Learned estimates of DFT results (not first-principles results):

ML-r²SCAN predicts that GaScB4 (Immm) has a maximum ρλ over the transport axes of 20.4 ×10⁻¹⁶ Ω m².
ML-r²SCAN gives In2Ir4YGe4 (I-42m) a C11 of 276 GPa.